ML-r2SCAN meta-GGA gives NaI (space group Fm-3m) a phonon free energy F_ph(1000 K) of -544 meV atom⁻¹.